A fitted model's guesses (not simulated directly)

Q: What does ML-DFT-r2SCAN give for a neutral O vacancy in LaNO3 in Pnma (O-rich)?
A: The formation energy E_f is 2.9 eV.

Task: estimate the ML-DFT-r2SCAN result for a neutral cadmium-site vacancy (V_Cd) in triclinic ordered Cd0.5Zn0.5O in P1, triclinic (μ_Cd at the Cd-rich limit).
Answer: formation energy E_f 5.0 eV

Q: What does ML-DFT-r2SCAN give for a neutral oxygen-site vacancy (V_O) in monoclinic AtRu3Pt6O20 in C2/m, monoclinic (μ_O at the O-rich limit)?
A: The formation energy E_f is 1.9 eV.

Q: What does ML-B3LYP give for a neutral O vacancy in Sn2(SO4)3 in P-1 (O-rich)?
A: The formation energy E_f is 2.2 eV.

Q: What does ML-r2SCAN+U give for a neutral lithium-site vacancy (V_Li) in monoclinic LiNiO2 in C2/m, monoclinic (μ_Li at the Li-rich limit)?
A: The formation energy E_f is 3.8 eV.

Q: What does ML-r2SCAN+U give for a neutral oxygen-site vacancy (V_O) in triclinic CrSi2O5 in P-1, triclinic (μ_O at the O-rich limit)?
A: The formation energy E_f is 5.5 eV.

Q: What does ML-r2SCAN+U give for a neutral sulfur-site vacancy (V_S) in cubic Ni3Bi4S6I6 in I-43m, cubic (μ_S at the S-rich limit)?
A: The formation energy E_f is 1.9 eV.

Q: What does ML-r2SCAN+rVV10 give for a neutral silicon-site vacancy (V_Si) in orthorhombic GeSiS in Pnma, orthorhombic (μ_Si at the Si-rich limit)?
A: The formation energy E_f is 2.2 eV.